Cd2SeTe(110) contacted by ScGa2 by ML-r2SCAN with HSE06 band edges (remark: this method failed a lab check) -> Ec − EF at the interface -0.27 eV
EuHgSn2P2 (P-3m1) by ML-r2SCAN+rVV10 -> estimated bandgap 0.00 eV
Sc5RhIn2 (Amm2) by ML-DFT (r2SCAN) -> estimated bandgap 0.00 eV
Cu(111) on Ga2O3(01−12) (corundum structure) by ML-r2SCAN+rVV10 with HSE06 band edges -> Ec − EF at the interface 1.43 eV